Values estimated by a neural network for possibly hypothetical materials (not simulated directly)

ZnLaCsO$_{3}$ in P2$_{1}$/m by ML-r²SCAN -> effective hole mass 4.5 m0
Tl12TeSeS10 in P213, (110) surface by ML-r²SCAN+rVV10 -> surface energy 0.32 J/m²
Pb$_{5}$Rh$_{2}$SeS$_{7}$ in Pmn2$_{1}$ by ML-r²SCAN+D4 -> rigidity modulus 25.5 GPa
MgTaNbO6 in C2/m by ML-r²SCAN -> total (electronic + ionic) dielectric constant 19.2
Cd(0001)/PbI$_{2}$ monolayer contact by ML-r²SCAN+rVV10 -> rigid work of separation 0.26 J/m²
Al$_{4}$Tl$_{2}$O$_{9}$ in P-3c1, neutral oxygen vacancy, O-rich by ML-r²SCAN -> E$_{f}$ 2.78 eV
Rh$_{2}$AlMg$_{6}$ in P-62m by ML-r²SCAN+rVV10 -> formation energy from the elements -0.27 eV/atom
BaPd2S4 in P21/m, N on S's site, in the growth that favours it most by ML-r²SCAN with HSE06 band edges (remark: further charges may be stable) -> defect formation energy with E$_{F}$ halfway between the VBM and CBM 3.03 eV
amorphous Ge36Sb4Te60 by ML-r²SCAN+rVV10 (remark: a learned potential made the glass) -> E 24.4 GPa
Ca$_{0.6}$Al$_{0.4}$O$_{1.2}$ on top of GaN by ML-r²SCAN with hybrid band edges (remark: a learned potential made the glass; this method failed a lab check) -> conduction band offset E$_{c}$(Ca$_{0.6}$Al$_{0.4}$O$_{1.2}$) − E$_{c}$(GaN) 1.71 eV
(100)-oriented Nb$_{6}$Sr surface in Pm-3m by ML-r²SCAN -> surface energy 1.23 J/m²
BiHgSrNa in F-43m, bismuth self-interstitial by ML-HSE (remark: further charges may be stable) -> charge-state transition level (+/0) referenced to the VBM 0.34 eV